Machine-learning estimates (not calculations):

| Compound | Space group | Theory | Imaginary part of the interband dielectric function at 0.5 eV |
|---|---|---|---|
| BiRh2Ge | P4/mmm | ML-r2SCAN meta-GGA | 26.8 |
| Rh$_{3}$Hf$_{3}$Se | Cmcm | ML-r2SCAN meta-GGA | 50 |
| Ca$_{2}$Sb$_{2}$As$_{3}$ | C2/m | ML-r2SCAN meta-GGA | 13.0 |
| Al$_{2}$Zn$_{2}$Ge | P$\bar{3}$m1 | ML-r2SCAN meta-GGA | 129 |
| Pd$_{6}$SrAs$_{4}$ | P$\bar{6}$m2 | ML-r2SCAN meta-GGA | 87 |
| Zn$_{15}$Nb$_{8}$HfCe$_{3}$ | R3 | ML-r2SCAN meta-GGA | 81 |
| Co$_{2}$Ni$_{2}$Ge | P$\bar{3}$m1 | ML-r2SCAN meta-GGA | 65 |
| Ti$_{2}$Ni$_{3}$Te$_{6}$PtS$_{4}$ | P$\bar{3}$m1 | ML-r2SCAN meta-GGA | 30.5 |
| Au$_{3}$MoZr$_{8}$ | P4/mmm | ML-r2SCAN meta-GGA | 70 |
| Pt$_{5}$IrSc$_{6}$ | Immm | ML-r2SCAN meta-GGA | 37.0 |
| Sr2Cu3AsSb2 | Immm | ML-r2SCAN meta-GGA | 17.6 |
| Zr16Sc8Ga3Au21 | Cmmm | ML-r2SCAN meta-GGA | 76 |
| Ru$_{5}$Ir$_{6}$Zn$_{6}$MgLa$_{2}$ | P6/mmm | ML-r2SCAN meta-GGA | 96 |
| Mg$_{6}$Ti$_{5}$Sc | Immm | ML-r2SCAN meta-GGA | 50 |
| Zn$_{2}$Rh$_{3}$Sr$_{2}$ | C2/m | ML-r2SCAN meta-GGA | 49 |
| AuRh$_{5}$Pt$_{4}$ | P4/mmm | ML-r2SCAN meta-GGA | 187 |
| Co$_{6}$FeMn$_{5}$ | Cmmm | ML-r2SCAN meta-GGA | 59 |
| Ag$_{3}$Ca$_{6}$SrBa$_{2}$ | Pmma | ML-r2SCAN meta-GGA | 77 |
| Pd2GePt | Pmn21 | ML-r2SCAN meta-GGA | 50 |
| Y7In20Rh3Au2 | P4/mmm | ML-r2SCAN meta-GGA | 61 |
| AgHg$_{3}$Ba$_{2}$Sb$_{4}$ | P$\bar{4}$m2 | ML-r2SCAN+rVV10 | 19.2 |
| Ga$_{4}$CdPr | Pmma | ML-r2SCAN meta-GGA | 83 |
| Mo$_{2}$Hf$_{2}$C$_{3}$ | C2/m | ML-r2SCAN meta-GGA | 41.6 |
| Rh$_{2}$Ag$_{2}$ZnY$_{3}$ | P1 | ML-r2SCAN meta-GGA | 77 |